ML-r²SCAN shifted to the HSE06 gap predicts that bismuth(III) phosphate (No. 15) has an efficiency of an ideal solar cell 0.5 μm thick by direct absorption of 0 %.
ML-r²SCAN predicts that YPd<sub>7</sub>Ni<sub>2</sub> (No. 139) has a formation energy with spin-orbit coupling of -0.3 eV/atom.